Surrogate-model predictions for known or invented materials (not simulated directly)

1. amorphous Al0.8Tm0.2O1.5 on Si3Ge: ML-r2SCAN with hybrid band edges (remark: a learned potential made the glass; this method failed a lab check; 4f levels left out) conduction band discontinuity (barrier for electrons) 1.95 eV
2. GaN/a-Ti₀.₈Mg₀.₂O₁.₈ interface: ML-r2SCAN with hybrid band edges (remark: a learned potential made the glass; this method failed a lab check) conduction band discontinuity (barrier for electrons) 0.75 eV
3. amorphous Hf0.9Tm0.1O1.95 on Si: ML-r2SCAN with hybrid band edges (remark: a learned potential made the glass; this method failed a lab check; 4f levels left out) conduction band discontinuity (barrier for electrons) 1.55 eV
4. GaN/a-Hf₀.₆B₀.₄O₀.₇₂N₀.₇₂ interface: ML-r2SCAN with hybrid band edges (remark: a learned potential made the glass; this method failed a lab check) conduction band discontinuity (barrier for electrons) 1.46 eV
5. GaN/a-Ta₂Ti₂O₉ interface: ML-r2SCAN with hybrid band edges (remark: a learned potential made the glass; this method failed a lab check) conduction band discontinuity (barrier for electrons) 0.92 eV
6. GaN/a-Pr₀.₈Nd₀.₂O₁.₅ interface: ML-r2SCAN with hybrid band edges (remark: a learned potential made the glass; this method failed a lab check; 4f levels left out) conduction band discontinuity (barrier for electrons) 1.39 eV
7. amorphous Ta0.9Lu0.1O2.4 on GaN: ML-r2SCAN with hybrid band edges (remark: a learned potential made the glass; this method failed a lab check) conduction band discontinuity (barrier for electrons) 1.33 eV
8. amorphous Ca0.7Ge0.3O1.3 on 4H-SiC: ML-r2SCAN with hybrid band edges (remark: a learned potential made the glass; this method failed a lab check) conduction band discontinuity (barrier for electrons) -0.25 eV
9. amorphous Mg0.8Al0.2O1.1 on GaN: ML-r2SCAN with hybrid band edges (remark: a learned potential made the glass; this method failed a lab check) conduction band discontinuity (barrier for electrons) 1.25 eV
10. amorphous Y0.7Zr0.3O1.65 on Ge7Sn: ML-r2SCAN with hybrid band edges (remark: a learned potential made the glass; this method failed a lab check) conduction band discontinuity (barrier for electrons) 2.96 eV
11. amorphous In0.7Si0.3O1N0.43 on Ge7Sn: ML-r2SCAN with hybrid band edges (remark: a learned potential made the glass; this method failed a lab check) conduction band discontinuity (barrier for electrons) 0.48 eV
12. InGaAs₂/a-In₀.₇Ga₀.₃O₁.₅ interface: ML-r2SCAN with hybrid band edges (remark: a learned potential made the glass; this method failed a lab check) conduction band discontinuity (barrier for electrons) -0.28 eV
13. 4H-SiC/a-Ba₀.₆La₀.₄O₁.₂ interface: ML-r2SCAN with hybrid band edges (remark: a learned potential made the glass; this method failed a lab check) conduction band discontinuity (barrier for electrons) -0.39 eV
14. GaN/a-Ga₀.₈Nb₀.₂O₁.₇ interface: ML-r2SCAN with hybrid band edges (remark: a learned potential made the glass; this method failed a lab check) conduction band discontinuity (barrier for electrons) 1.00 eV
15. GaN/a-Al₀.₆Si₀.₄O₁.₄₆N₀.₁₆ interface: ML-r2SCAN with hybrid band edges (remark: a learned potential made the glass; this method failed a lab check) conduction band discontinuity (barrier for electrons) 3.19 eV
16. amorphous In0.6Si0.4O1.7 on InAs: ML-r2SCAN with hybrid band edges (remark: a learned potential made the glass; this method failed a lab check) conduction band discontinuity (barrier for electrons) 1.47 eV
17. amorphous Nd0.7Dy0.3O1.5 on monolayer WSe2: ML-r2SCAN with hybrid band edges (remark: a learned potential made the glass; this method failed a lab check; 4f levels left out) conduction band discontinuity (barrier for electrons) 2.77 eV
18. single-layer WSe₂/a-Al₀.₆Si₀.₄O₁.₇ interface: ML-r2SCAN with hybrid band edges (remark: a learned potential made the glass; this method failed a lab check) conduction band discontinuity (barrier for electrons) 1.60 eV
19. amorphous BeO on 3C-SiC: ML-r2SCAN with hybrid band edges (remark: a learned potential made the glass; this method failed a lab check) conduction band discontinuity (barrier for electrons) 4.11 eV
20. Ge₇Sn/a-Ta₀.₆Ge₀.₄O₂.₃ interface: ML-r2SCAN with hybrid band edges (remark: a learned potential made the glass; this method failed a lab check) conduction band discontinuity (barrier for electrons) 2.21 eV
21. SiGe/a-In₂O₃ interface: ML-r2SCAN with hybrid band edges (remark: a learned potential made the glass; this method failed a lab check) conduction band discontinuity (barrier for electrons) -1.35 eV
22. InP/a-Al₀.₇Si₀.₃O₀.₆₆N₀.₆₆ interface: ML-r2SCAN with hybrid band edges (remark: a learned potential made the glass; this method failed a lab check) conduction band discontinuity (barrier for electrons) 2.65 eV
23. InAs/a-GaNbO₄ interface: ML-r2SCAN with hybrid band edges (remark: a learned potential made the glass; this method failed a lab check) conduction band discontinuity (barrier for electrons) 2.37 eV
24. In₂AsP/a-GaNbO₄ interface: ML-r2SCAN with hybrid band edges (remark: a learned potential made the glass; this method failed a lab check) conduction band discontinuity (barrier for electrons) 1.96 eV